Estimates from a network trained on simulations for possibly hypothetical materials (not calculations)

Within ML-r²SCAN+rVV10, the (100) surface of Ag2SiTe2Se (Cmc21) is found to have a VBM depth below vacuum of 5.2 eV.
crystalline W3ZrC4 on amorphous ZrO2 was studied in ML-r2SCAN (remark: a learned potential made the glass; this method failed a lab check), where its effective metal work function equals 4.0 eV.
triclinic Y2Sr2O5 (P-1) was studied in ML-r2SCAN, where its ΔE_f equals -3.4 eV per atom.
Within ML-r2SCAN, cubic ScSrBaSbO6 (F-43m) is found to have a m_e* of 0.5 mₑ.
Within ML-r2SCAN, (Pr,Sm)O_x-inserted amorphous SiO2/HfO2 (inserted cations: 75% Pr, 25% Sm) (remark: a learned potential made the glass; this method failed a lab check; the HfO2 is largely crystalline) is found to have a threshold voltage shift of -0.59 V.
orthorhombic Be2Ag2Si2O7 (Pnn2) was studied in ML-HSE06, where its predicted bandgap energy equals 3.5 eV.
tetragonal Cd2Zn2Al2Cs4Si2Te13 (I4/mmm) was studied in ML-DD-r²SCANH with spin-orbit coupling, where its predicted bandgap energy equals 2.2 eV.
hexagonal VPr3Si3B15 (P-62m) was studied in ML-r2SCAN (remark: 4f levels left out), where its predicted bandgap energy equals 0.0 eV.
Within an ML model of a dielectric-dependent hybrid + spin-orbit coupling, β-Al1.25In0.5Ga0.25O3/β-In0.5Ga1.5O3 on β-Al0.5Ga1.5O3(010) (remark: this method failed a lab check) is found to have a conduction band offset E_c(β-In0.5Ga1.5O3) − E_c(β-Al1.25In0.5Ga0.25O3) of -0.9 eV.
Within ML-r²SCAN+rVV10, a rock-salt LiI(100)/tetragonal ZrO2(001) junction (remark: this method failed a lab check) is found to have an ideal work of separation of 0.6 J m-2.
Within ML-r2SCAN, La2IrGa (P21/m) is found to have a predicted bandgap energy of 0.0 eV.
Within ML-HSE06, the (100) surface of KNa2Ni2O4 (P21/c) (from the bulk band edges) is found to have a VBM depth below vacuum of 3.7 eV.
a tetragonal SiPd4Au4(001) slab (I4/mmm) was studied in ML-r2SCAN, where its surface energy γ equals 1.2 J m-2.
Na3B7O12 (P-1) was studied in ML-HSE06, where its predicted bandgap energy equals 6.9 eV.
monoclinic Nb3Ta2Ti2 (C2/m) was studied in ML-r2SCAN, where its shear modulus G equals 40 GPa.
hexagonal RhAlNi2Ca2 (P-62m) was studied in ML-HSE06, where its predicted bandgap energy equals 0.0 eV.
Within ML-r2SCAN, a rhombohedral SnSc17B36(20-25) slab (R-3m) is found to have a surface energy γ of 2.7 J m-2.
Within ML-r²SCAN+rVV10, non-crystalline Si35.4Mg5.3O25.5N33.8 (remark: a learned potential made the glass) is found to have a tensile modulus of 172 GPa.
Within ML-HSE06, Na3Li3Y4O9 (P2/m) is found to have an ε_s of 15.
Within ML-r2SCAN, trigonal TiBaTeO6 (P312) is found to have an ε_s of 13.
Within ML-r²SCAN+rVV10 with HSE06 band edges, the ScN(001) (rock salt type)/Os(0001) interface is found to have an E_c − E_F at the interface of 0.0 eV.
Diffusion of interstitial Bi in rhombohedral ScBiTe3 (R3m) (ion charge: 3, path: the easiest) was studied in ML-r²SCAN on a learned potential's paths, where its migration barrier equals 0.8 eV.
Within ML-r2SCAN, trigonal Cu3Zn2Mn3 (P-31m) is found to have a ΔE_f of 0.0 eV per atom.
The (110) surface of CaGaCrO6 (P42nm) was studied in ML-r2SCAN, where its WF equals 6.1 eV.